Properties predicted by machine learning (not first-principles results).

We ran ML-r2SCAN+D4 on Y28Ga3P6Se2S19 (No. 12) and found that its predicted VBM–CBM gap is 0.00 eV.

We ran ML-DFT (r2SCAN) on a-HfO2 with a crystalline MoZrN2 metal gate, with 7 O/nm² at the interface (remark: a learned potential made the glass; this method failed a lab check) and found that its EWF is 4.84 eV.

We ran ML-r2SCAN+U on MnCO3 (No. 161) (remark: without LO-TO splitting) and found that its highest phonon wavenumber at q = 0 (without LO–TO splitting) is 1485 cm-1.

When RbYMnTe3 (No. 2) is calculated with ML-r2SCAN+rVV10, the mh is 1.91 m_0.

We ran ML-DFT (r2SCAN) on the (100) surface of BaSc2Ge2AsPt3 (P4/mmm) and found that its work function Φ is 3.66 eV.

When LaVSb3 (No. 119) is calculated with ML-DFT (r2SCAN), the direction-averaged coefficient of linear thermal expansion (CLTE) at room temperature is 13.8 ×10⁻⁶ K⁻¹.

We ran ML-r2SCAN with HSE06 band edges on ZrOs in contact with c-BN(110) (remark: this method failed a lab check) and found that its n-type barrier height is 2.91 eV.

We ran ML-hybrid DFT (HSE06) on SiC2N2O6F6 (No. 164) and found that its predicted VBM–CBM gap is 4.72 eV.

We ran ML-DFT (r2SCAN) on a (001)-oriented surface of MgAg6Au5 (No. 12) and found that its surface energy is 0.96 J/m^2.

When an amorphous SiO2–HfO2 dielectric stack incorporating a layer of Ta–La–O with cation fractions of 50% Ta and 50% La is calculated with ML-DFT (r2SCAN) (remark: a learned potential made the glass; this method failed a lab check; the HfO2 is largely crystalline), the ΔVth is -0.364 V.

When crystalline NiOs on amorphous HfO2 is calculated with ML-DFT (r2SCAN) (remark: a learned potential made the glass; this method failed a lab check), the EWF is 4.65 eV.

We ran an ML model of the study of adsorption in HSE06 (starting from r2SCAN's structures) on the (011) surface of Ni3FeTe8 (Pmma) and found that its oxygen adsorption energy calculated with the HSE06 hybrid functional is 1.79 eV.

When the (0001) surface of Sr3NiO4 (R-3) is calculated with ML-RPBE, the DFT-RPBE CO adsorption energy is -0.79 eV.

When Sr2CaRh4Sb3 (No. 42) is calculated with ML-DFT (r2SCAN), the bare plasma frequency ωpl is 2.50 eV.

When Ba7AsP2O14 (Pn-3) is calculated with ML-r2SCAN0, the low-frequency dielectric constant is 15.0.

When the (001) surface of Y2ZrAlN (P4/mmm) is calculated with ML-DFT (r2SCAN), the surface energy is 1.37 J/m^2.

We ran ML-DFT (r2SCAN) on Ta5W4Au (No. 4) and found that its bare plasma frequency ωpl is 4.14 eV.

We ran ML-DFT (r2SCAN) on CuZnGePN4 (No. 82) and found that its electronic dielectric permittivity εel (r2SCAN meta-GGA) is 6.00.

When Ag8GeS6 (No. 31) is calculated with ML-r2SCAN+rVV10 (remark: without LO-TO splitting), the highest phonon wavenumber at q = 0 (without LO–TO splitting) is 380 cm-1.

When amorphous B52Zn25Si23 oxide is calculated with ML-r2SCAN with HSE06's shift (remark: a learned potential made the glass; this method failed a lab check), the predicted Tauc gap is 5.36 eV.

We ran ML-HSE06+SOC on Ge/Al0.75Ga0.25As on In0.0625Ga0.9375P(001) (remark: this method failed a lab check) and found that its conduction-band offset (second layer minus the first layer) is -0.18 eV.

We ran ML-DFT (r2SCAN) on the W(N) alloy at 500 K and found that its Gibbs free energy of grain boundary segregation is -2.88 eV.

When NbGe2 in contact with ZnTe(001) is calculated with ML-DFT (r2SCAN), the interface energy is 1.20 J/m^2.

When the Zn0.625Cd0.375Se0.875Te0.125/GaAsP (18.75% P) heterojunction grown on GaAs(110) is calculated with ML-HSE06+SOC (remark: this method failed a lab check), the valence-band offset (first layer minus the second layer) is -0.44 eV.